Surrogate-model predictions

InS(100)/InP(100) / ML-predicted r2SCAN+rVV10 / work of separation: 0.8 J/m²
P63/mmc Co(10-10) on Fm-3m Ni(100) / ML-predicted r2SCAN+rVV10 / work of separation: 4.5 J/m²
GdScO₃(001)/Sr₂Nb₂O₇(010) / ML-predicted r2SCAN+rVV10 / work of separation: 1.5 J/m²
Ni₃N(112̄1)/NbAu₂(112̄0) / ML-predicted r2SCAN+rVV10 / work of separation: 3.9 J/m²
Co₂MnGa(110)/ZrGe(001) / ML-predicted r2SCAN+rVV10 / work of separation: 2.9 J/m²
Sr₂TiO₄(001)/CuPN₂(101) / ML-predicted r2SCAN+rVV10 / work of separation: 1.5 J/m²
P212121 BaGeO3(001) on Ibam SiSe2(100) / ML-predicted r2SCAN+rVV10 / work of separation: 0.2 J/m²
ScAl₃(100)/CaCN₂(011̄2) / ML-predicted r2SCAN+rVV10 (remark: this method failed a lab check: work of separation) / work of separation: 0.6 J/m²
hexagonal C(0001)/Na₂Te(110) / ML-predicted r2SCAN+rVV10 (remark: this method failed a lab check: work of separation) / work of separation: 0.2 J/m²
P4/mmm TiAl(001) on Pa-3 CuS2(110) / ML-predicted r2SCAN+rVV10 / work of separation: 5.5 J/m²
SrAg₅(101̄0)/NaScO₂(101̄1) / ML-predicted r2SCAN+rVV10 (remark: this method failed a lab check: work of separation) / work of separation: 1 J/m²
Pm-3m VRh3(100) on Fm-3m MgO(100) / ML-predicted r2SCAN+rVV10 (remark: this method failed a lab check: work of separation) / work of separation: 1.1 J/m²
RuO₂(110)/Ba₂Bi₂O₅(100) / ML-predicted r2SCAN+rVV10 (remark: this method failed a lab check: work of separation) / work of separation: 1.3 J/m²
W₂B(001)/Ba₄As₂O(001) / ML-predicted r2SCAN+rVV10 (remark: this method failed a lab check: work of separation) / work of separation: 1.7 J/m²
F-43m InAs(100) on P63/mmc MoTe2(0001) / ML-predicted r2SCAN+rVV10 / work of separation: 0.3 J/m²
Mo₅Ge₃(110)/V₃Sb(110) / ML-predicted r2SCAN+rVV10 / work of separation: 5.3 J/m²
VIr₃(111)/InBO₃(101̄1) / ML-predicted r2SCAN+rVV10 (remark: this method failed a lab check: work of separation) / work of separation: 1.5 J/m²
P63/mmc MoS2(0001) on Pnma PbBi2S4(001) / ML-predicted r2SCAN+rVV10 / work of separation: 0.3 J/m²
ScGe(001)/Ni₃Si(100) / ML-predicted r2SCAN+rVV10 / work of separation: 3.7 J/m²
Mo₃Ga(110)/NiB(110) / ML-predicted r2SCAN+rVV10 / work of separation: 5.8 J/m²
InAs(100)/tetragonal GeO₂(100) / ML-predicted r2SCAN+rVV10 / work of separation: 0.6 J/m²
MoB₂(101̄4)/Mg₂Sn(111) / ML-predicted r2SCAN+rVV10 (remark: this method failed a lab check: work of separation) / work of separation: 1.5 J/m²
P4/mmm Ba2Nb5O9(001) on P-3m1 Ta2C(01-11) / ML-predicted r2SCAN+rVV10 / work of separation: 2.2 J/m²
Y₂C(101̄4)/MgTe₂(100) / ML-predicted r2SCAN+rVV10 (remark: this method failed a lab check: work of separation) / work of separation: 2.1 J/m²
KF(100)/CaO₂H₂(0001) / ML-predicted r2SCAN+rVV10 / work of separation: 0.4 J/m²
P42/n Nb3Si(110) on Fm-3m ScB12(110) / ML-predicted r2SCAN+rVV10 / work of separation: 5.6 J/m²
Cmcm Hf3AlN(001) on Pnma NiSi(111) / ML-predicted r2SCAN+rVV10 / work of separation: 4.6 J/m²
PdCoO₂(011̄5)/LiF(100) / ML-predicted r2SCAN+rVV10 (remark: this method failed a lab check: work of separation) / work of separation: 0.7 J/m²
Nb₃Pt(110)/MgF₂(100) / ML-predicted r2SCAN+rVV10 (remark: this method failed a lab check: work of separation) / work of separation: 0.7 J/m²
Ca(001)–wolframite-type MgWO₄(1̄11) interface / ML-predicted r2SCAN+rVV10 (remark: this method failed a lab check: a work of adhesion's change between two substrates) / work of separation: 1.6 J/m²
SrAg₅(112̄1)/Pt(111) / ML-predicted r2SCAN+rVV10 / work of separation: 3 J/m²
Nb(110)/Te₂SO₇(110) / ML-predicted r2SCAN+rVV10 (remark: this method failed a lab check: work of separation) / work of separation: 2.8 J/m²